# Neural-network predictions for known or invented materials (not simulated directly)

[ML-r2SCAN meta-GGA] CuPdSi2 (P2_1/m): ħω_p = 5.43 eV
[ML-r2SCAN meta-GGA] HfSSbZr (P-3m1): ħω_p = 3.31 eV
[ML-r2SCAN meta-GGA] Fe4MgSc (F-43m): ħω_p = 3.92 eV
[ML-r2SCAN meta-GGA] Al5Ga5Ag3Rh (P6/mmm): ħω_p = 5.38 eV
[ML-r2SCAN meta-GGA] CNbTb2Zr (Pmmn): ħω_p = 2.85 eV
[ML-r2SCAN+rVV10] AlAsBi5Sc2Zr2 (P2_1/m): ħω_p = 2.97 eV
[ML-r2SCAN meta-GGA] Ca3AuO (Pm-3m): ħω_p = 3.94 eV
[ML-r2SCAN meta-GGA] Hf5Sr (Immm): ħω_p = 2.70 eV